Formula, Functional, Interface energy [J/m²]
TaSn2 on Ga2AsP(110), ML-DFT (r2SCAN), 0.9
"interface between IrSn and Si(100), with La segregated at the interface", ML-DFT (r2SCAN), -0.4